These calculated values have been blurred a little, so none is exact

Calculations on interstitial Ag atoms carrying total charge +1 in InP (zinc-blende) with approximate r2SCAN yield a kinetic barrier to long-range diffusion (in all three dimensions) of 0.56 eV.
With approximate HSE06, we obtain for the C_N-Mg_Si pair in β-Si3N4 in P63/m (remark: C_N–Mg_Si(+3) can rearrange into a lower defect; C_N–Mg_Si can rearrange into a lower defect) a ε(+3/+2) referenced to the valence band edge of -0.53 eV.
Calculations on a nearest-neighbor pair of Zr in place of one La atom and Y in place of one La atom in hexagonal La2O3 in P-3m1 with approximate HSE06 yield a defect-pair binding energy for Y_La(0) + Zr_La(-1) → Y_La–Zr_La(-1) of 0.2 eV.
Calculations on N on C's site next to interstitial F in 4H-SiC with approximate HSE06 yield a binding energy with pair and constituents neutral of 4.38 eV.
Calculations on the F_O substitutional defect paired with a single Zr vacancy at nearest-neighbour distance in monoclinic ZrO2 with approximate HSE06 (remark: the host may rearrange around F_O–v_Zr(0); F_O–v_Zr can rearrange into a lower defect; the host may rearrange around v_Zr(-1); v_Zr can rearrange into a lower defect) yield an association energy for F_O(+1) + v_Zr(-1) → F_O–v_Zr(0) of 1.02 eV.
With approximate HSE06, we obtain for a complex of Ba replacing a Hf atom and Sr on the Hf site in monoclinic HfO2 in P21/c (remark: the host may rearrange around Ba_Hf(0)) a stabilization energy of the pair in Ba_Hf(0) + Sr_Hf(-2) → Ba_Hf–Sr_Hf(-2) of 0.92 eV.
With approximate HSE06, we obtain for a F atom occupying an O site next to Ga substituting for Sn in rutile SnO2 an energy of the +1/0 transition above the valence band top of 0.36 eV.
Calculations on the nearest-neighbour pair of the F_O substitutional defect and one Mg atom in place of a host Al atom in α-Al2O3 with approximate HSE06 yield a binding energy associated with F_O(+1) + Mg_Al(-1) → F_O–Mg_Al(0) of 1.06 eV.
Calculations on the Be_C-O_C complex in cubic diamond (C) with approximate HSE06 yield a 0/-1 thermodynamic level below the CBM of 2.88 eV.
With approximate HSE06, we obtain for S replacing an O atom beside substitutional Ge on the Si sublattice in α-quartz SiO2 a location of ε(0/-1) above the valence band edge of 7.58 eV.
With approximate r2SCAN, we obtain for P_int [+3] in LiTaO3 in R3c (rhombohedral) a hopping barrier for long-range diffusion (within the (0 0 1) plane) of 3.25 eV.
With approximate HSE06, we obtain for a hydrogen interstitial beside substitutional zinc on the gallium sublattice in crystalline InGaZnO4, with Ga and Zn ordered in rows a +1/0 thermodynamic level (from VBM) of -0.17 eV.
Calculations on an oxygen interstitial beside titanium substituting for gallium in β-Ga2O3 with approximate HSE06 yield a binding energy (positive if they attract) (Ti_Ga(+1) + O_i(-2) → Ti_Ga–O_i(-1)) of 2.02 eV.
With approximate HSE06, we obtain for Al on Ga's site next to a vacancy of Ga in wurtzite GaN a 0/-1 level, VBM-referenced of 1.87 eV.
Calculations on the W interstitial in charge state +6 in In2O3 (bixbyite) with approximate r2SCAN (remark: r2SCAN's barrier changed by -1.14 eV from the smaller supercell to the larger, so it may not be converged in the cell's size; In r2SCAN a form with the displaced host atom further from the guest, or the host further rearranged, lies up to 1.2 eV below the lowest compact form) yield a migration barrier (in all three dimensions) of 1.64 eV.
Calculations on one Mg atom in place of a host Al atom as a nearest neighbour of the Li_Al substitutional defect in wurtzite AlN with approximate HSE06 yield a complex binding energy, Li_Al(-1) + Mg_Al(-1) → Li_Al–Mg_Al(-2) of -0.87 eV.
Calculations on migration of interstitial Mn in Si in Fd-3m (diamond-cubic, charge +1, unpaired electrons: 4) with approximate r2SCAN yield a migration barrier (in all three dimensions) of 0.54 eV.
Calculations on the Be_Ga-Zn_Ga pair in zinc-blende GaAs in F-43m with approximate HSE06 yield a binding energy, neutral complex from neutral partners of -0.48 eV.
With approximate r2SCAN, we obtain for the -2 state of Be on Zn moving with a neighbouring V_Zn in ZnSe (zinc-blende) a diffusion barrier (in all three dimensions) of 1.61 eV.
Calculations on the F_O-N_O complex in quartz-type GeO2 with approximate HSE06 (remark: F_O–N_O(0) has rearranged away from the named sites) yield a charge-neutral pair binding energy of 4.52 eV.
With approximate HSE06, we obtain for F on O's site next to a vacancy of O in orthorhombic Si2N2O a location of ε(+1/-1) above the valence band edge of 3.85 eV.
With approximate HSE06, we obtain for Zr on Sc's site next to a vacancy of O in cubic Sc2O3 in Ia-3 a thermodynamic 0/-1 level above the valence band of 6.28 eV.
Calculations on S(i) in charge state +2 in ZnO (wurtzite) with approximate r2SCAN yield a migration barrier (within the (0 0 1) plane) of 1.38 eV.
Calculations on the Ge interstitial carrying total charge 0 in BN (hexagonal, unpaired electrons: 2) with approximate r2SCAN yield a kinetic barrier to long-range diffusion (within the (0 0 1) plane) of 0.3 eV.